junction between Cd0.4375Zn0.5625Se and In0.3125Ga0.6875As0.9375Sb0.0625, coherently strained to (001)-oriented InP | ML-HSE06 + spin-orbit coupling (remark: this method failed a lab check) | valence-band offset (first layer minus the second layer) -1.0 eV
amorphous Ta66Ti30Zr4 oxide | ML-r2SCAN (remark: a learned potential made the glass) | εs 22
I-42m Zr3GeO8(001) on I-42d ZnSnAs2(110) | ML-r²SCAN+rVV10 (remark: this method failed a lab check) | work of separation per unit area 0.7 J m-2
Cs2Li2Ge3Mn2O14As2 (P-1, triclinic), (001) slab | ML-r²SCAN+U+rVV10 | specific surface energy 0.3 J m-2
Sr-Ni-Zn-Ga compound Sr2NiZn6Ga (R-3m, rhombohedral), (10-14) slab | an ML model of the study of adsorption in HSE06+D4 (starting from r²SCAN's structures) | S adsorption energy (HSE06+D4) -2.4 eV
PdTe2(0001)/PtGeSe(010) | ML-r²SCAN+rVV10 with HSE06 band edges (remark: this method failed a lab check) | n-type Schottky barrier 0.3 eV
amorphous 50ZnO-38HfO2-12TiO2 (mol%) | ML-r²SCAN+rVV10 (remark: a learned potential made the glass) | formation energy E_f -2.8 eV per atom
ordered Mg5.75Zn0.25PAsN2 (Amm2, orthorhombic) | ML-DD-r²SCANH with spin-orbit coupling | predicted band-gap energy 2.3 eV